# Predictions of a model fitted to DFT for known or invented materials (not simulated directly)

| crystal | symmetry | case | functional | remark | result |
|---|---|---|---|---|---|
| MnGa₂ intermetallic | P4/mmm, no. 123 | - | ML-r2SCAN | - | maximum phonon frequency 311 1/cm |
| thallium fluoride (TlF₃) | C2/m, no. 12 | - | ML-r²SCAN+rVV10 shifted to the HSE06 gap | - | predicted absorption onset relative to the band gap 0.321 eV |
| SrCdOS | P63mc | at 300 K | ML-r2SCAN | - | median group velocity of heat-carrying phonons 2.03 km/s |
| yttrium lead telluride (Y₂PbTe) | R3̄m, no. 166 | - | ML-r²SCAN+rVV10 | - | E_form (SOC) -1.22 eV per atom |
| CaGa₅RuPt₃ intermetallic | F4̄3m, no. 216 | - | ML-r2SCAN | - | wavelength at the reflectance minimum 524 nm |
| CaCuAuGe2 | I-4m2 | - | ML-r2SCAN | - | DOS at the Fermi level (SOC included) 0.286 per eV per atom |
| titanium aluminum gallium selenide (Ti₄AlGa₂Se) | P6̄m2, no. 187 | - | ML-r2SCAN | - | mean atomic volume 16.4 Å³/atom |
| Fe3Ge9H12S10O5 | Pc | - | ML-r²SCAN+U+rVV10 | - | θCW -77 K |
| CsY₂MgPdF₁₁ | Imma, no. 74 | - | ML-r²SCAN and r²SCAN+rVV10 | - | reflectivity below the band gap 0.0430 |
| F4̄3m CdSe (110) grown on Pc Ag₂ZnSiS₄ (010) | - | - | ML-r²SCAN+rVV10 | - | interface dipole -0.30 eV |
| Cs8SnSb4 | Fd-3m | - | ML-r²SCAN+rVV10 and r²SCAN | - | maximum polar-mode LO frequency ωLO 145 1/cm |
| MgRu₂Sc₂ intermetallic | P3̄m1, no. 164 | - | ML-r2SCAN | - | hyperbolic bandwidth 0.000 eV |
| C₄H₁₀NO₅S | P1̄, no. 2 | - | ML-r²SCAN+rVV10 shifted to the HSE06 gap | - | RI at 589 nm 1.59 |
| KLiYbTaO5 | P4/nmm | - | ML-r²SCAN shifted to the HSE06 gap | - | optical absorption edge at 1 μm⁻¹ (direct transitions only) 4.78 eV |
| amorphous Zn56In23B21 oxide | - | - | ML-r²SCAN+rVV10 | a learned potential made the glass | average bond length d_avg 1.949 Å |
| MnRh intermetallic | P4/mmm, no. 123 | - | ML-revTPSS | - | unsigned degree of spin polarisation at EF 0.3 % |
| Zn₂SiS₄ | Cm, no. 8 | - | ML-HSE06 | - | predicted smallest valence-to-conduction band separation at the same k-point 3.74 eV |
| V₃O₇Cl | Pnma, no. 62 | - | ML-r²SCAN shifted to the HSE06 gap | - | Δn (long-wavelength limit) 0.166 |
| TlPOBr₄ | C2, no. 5 | - | ML-r²SCAN+rVV10 | - | mean phonon frequency 193 1/cm |
| yttrium aluminum gallium sulfide (Y₅Al₃Ga₂S₁₀) | P2₁, no. 4 | - | ML-r2SCAN | - | cohesive energy 5.04 eV per atom |
| NbZn₅ intermetallic | P4/mmm, no. 123 | - | ML-r2SCAN | - | transverse contraction ratio 0.290 |
| thorium platinum tungsten carbide (ThPt₂W₂C) | I4/mmm, no. 139 | - | ML-r2SCAN | - | DOS at the Fermi level (SOC included) 0.555 per eV per atom |
| Hf₈C₂Ni₃ | C2/m, no. 12 | - | ML-r2SCAN | - | imaginary part of the interband dielectric function at 0.75 eV 45.6 |
| CrAs₄O₁₂ | C2/c, no. 15 | - | ML-r²SCAN+U | - | maximum local spin magnetic moment μ_spin within a sphere 1.89 Bohr magnetons |